ML-r²SCAN gives amorphous Al₀.₄₇Lu₀.₂₃Se₀.₃ (remark: a learned potential made the glass) a static dielectric constant ε_0 of 13.6.
ML-r²SCAN gives amorphous Al₀.₃₁Si₀.₂₈Zr₀.₂₂B₀.₁₉O₁.₇₅ (remark: a learned potential made the glass) a static dielectric constant ε_0 of 8.0.
ML-r²SCAN gives amorphous Ge54Sn19Ga17Mg10 oxide (remark: a learned potential made the glass) a static dielectric constant ε_0 of 9.7.
ML-r²SCAN predicts that amorphous Ge6Sb4Se77Te13 (remark: a learned potential made the glass) has a static dielectric constant ε_0 of 13.1.